Estimates for ideal, clean interfaces

Fm-3m Cu(111)/Fm-3m PrN(100) stack
functional: estimated r2SCAN+rVV10
remark: this method failed a lab check: work of separation
work of separation: 1.46 J m⁻²

P6/mmm VB2(10-11)/Cmce CoGe2(201) stack
functional: estimated r2SCAN+rVV10
work of separation: 2.85 J m⁻²

Ni(001)–Mo2C(111) interface
functional: estimated r2SCAN+rVV10
remark: this method has passed no lab check, and failed one on pairs that react
work of separation: 3.91 J m⁻²

R32 Ni3S2(21-31)/Fm-3m PtSn2(111) stack
functional: estimated r2SCAN+rVV10
work of separation: 0.85 J m⁻²